# A fitted model's guesses for possibly hypothetical materials

an ML model of a learned potential run on amorphous Si0.79Y0.21OxNy (N/(N+O) = 0.38) finished: mass per unit volume = 3.24 g/cm³
ML-r²SCAN+rVV10 run on Hf2S(0001) on top of Y2O3(110) (remark: this method failed a lab check) finished: work of separation = 1.88 J m-2
ML-hybrid DFT (HSE06) run on Ca12Si7Sr2 [P-6] finished: estimated band gap = 0.65 eV
ML-r²SCAN and r²SCAN+rVV10 run on CaCl3I3Th [P-31c] finished: ε_inf = 3.39